Estimates for ideal, clean interfaces

PdAs$_2$(100) (Pa$\bar{3}$)/V$_2$AlC(0001) (P6$_3$/mmc) interface | estimated r2SCAN+rVV10 | work per unit area to separate the interface into two free surfaces: 3.58 J m-2
TbZn(100) (Pm$\bar{3}$m)/Co$_2$Si(001) (Pnma) interface | estimated r2SCAN+rVV10 | work per unit area to separate the interface into two free surfaces: 3.68 J m-2
Sn(101) (I4$_1$/amd)/Ni$_3$Sn$_4$(20$\bar{1}$) (C2/m) interface | estimated r2SCAN+rVV10 | work per unit area to separate the interface into two free surfaces: 1.94 J m-2
Ag(001) deposited on NaTaO$_3$(001) (orthorhombic perovskite structure) | estimated r2SCAN+rVV10 (remark: this method failed a lab check: a work of adhesion's change between two substrates) | reversible work per unit area to separate the interface into two free surfaces: 0.65 J m-2
Fm-3m VH2(110) on Pm-3m SrTiO3(100) | estimated r2SCAN+rVV10 (remark: this method failed a lab check: work of separation) | work per unit area to separate the interface into two free surfaces: 1.91 J m-2
P42/mnm TaO2(101) on I-42d CuInS2(103) | estimated r2SCAN+rVV10 (remark: this method failed a lab check: work of separation) | work per unit area to separate the interface into two free surfaces: 1.73 J m-2
Mo$_3$B$_2$(110) (P4/mbm)/MgCl$_2$(0001) (P$\bar{3}$m1) interface | estimated r2SCAN+rVV10 (remark: this method failed a lab check: work of separation) | work per unit area to separate the interface into two free surfaces: 0.36 J m-2
Cu(111) (Fm$\bar{3}$m)/Nb(100) (Im$\bar{3}$m) interface | estimated r2SCAN+rVV10 | work per unit area to separate the interface into two free surfaces: 3.45 J m-2
Ti(10$\bar{1}$1) (P6$_3$/mmc)/ScS(100) (Fm$\bar{3}$m) interface | estimated r2SCAN+rVV10 | work per unit area to separate the interface into two free surfaces: 2.12 J m-2
Hf$_5$Ge$_3$(10$\bar{1}$1) (P6$_3$/mcm)/CuAl$_2$(101) (I4/mcm) interface | estimated r2SCAN+rVV10 | work per unit area to separate the interface into two free surfaces: 3.19 J m-2
P-3m1 Ta2C(0001) on I4/mcm CuAl2(110) | estimated r2SCAN+rVV10 | work per unit area to separate the interface into two free surfaces: 4.06 J m-2
Rh(100) (Fm$\bar{3}$m)/Ta$_4$AlC$_3$(0001) (P6$_3$/mmc) interface | estimated r2SCAN+rVV10 | work per unit area to separate the interface into two free surfaces: 6.45 J m-2
Fd-3m Si(100) on P42/mnm FeGa3(001) | estimated r2SCAN+rVV10 | work per unit area to separate the interface into two free surfaces: 2.21 J m-2
SrMg(110) (Pm$\bar{3}$m)/TiRe(110) (Pm$\bar{3}$m) interface | estimated r2SCAN+rVV10 | work per unit area to separate the interface into two free surfaces: 2.32 J m-2
Ni(001) deposited on NaF(110) (rock salt structure) | estimated r2SCAN+rVV10 (remark: this method failed a lab check: a work of adhesion's change between two substrates) | reversible work per unit area to separate the interface into two free surfaces: 0.68 J m-2
Pm-3m PdCu3(100) on Fm-3m RbCl(100) | estimated r2SCAN+rVV10 (remark: this method failed a lab check: work of separation) | work per unit area to separate the interface into two free surfaces: 0.44 J m-2
DyH$_2$(111) (Fm$\bar{3}$m)/LaGaO$_3$(110) (Pnma) interface | estimated r2SCAN+rVV10 (remark: this method failed a lab check: work of separation) | work per unit area to separate the interface into two free surfaces: 1.4 J m-2
ScNi$_2$(110) (Fd$\bar{3}$m)/TaB$_2$(10$\bar{1}$2) (P6/mmm) interface | estimated r2SCAN+rVV10 | work per unit area to separate the interface into two free surfaces: 4.59 J m-2
Sr$_2$PdO$_3$(001) (Immm)/MgF$_2$(100) (P4$_2$/mnm) interface | estimated r2SCAN+rVV10 | work per unit area to separate the interface into two free surfaces: 0.38 J m-2
Ga$_2$AsP(100) (P$\bar{4}$m2) [zincblende (110)]/Sc$_2$Si$_2$O$_7$(010) (C2/m) interface | estimated r2SCAN+rVV10 | work per unit area to separate the interface into two free surfaces: 0.5 J m-2
LaPd$_3$(100) (Pm$\bar{3}$m)/Cu$_2$GeTe$_3$(010) (Imm2) interface | estimated r2SCAN+rVV10 | work per unit area to separate the interface into two free surfaces: 1.82 J m-2
V$_3$Ge(110) (Pm$\bar{3}$n)/NbIr(101) (P4/mmm) interface | estimated r2SCAN+rVV10 | work per unit area to separate the interface into two free surfaces: 4.85 J m-2
Pm-3m HoHg(110) on P63/mmc Zn(10-10) | estimated r2SCAN+rVV10 | work per unit area to separate the interface into two free surfaces: 1.92 J m-2
Fm-3m LaMg3(111) on P6/mmm TaB2(0001) | estimated r2SCAN+rVV10 | work per unit area to separate the interface into two free surfaces: 3.73 J m-2